Machine-learning estimates for known or invented materials (not simulated directly)

ML-r²SCAN shifted to the HSE06 gap run on Bi2O6YYb (C2) finished: refractive index n (λ = 589 nm) = 2.09
ML-r²SCAN+U shifted to the HSE06 gap run on BrF8NaPbV2 (P21/m) finished: refractive index n (λ = 589 nm) = 1.71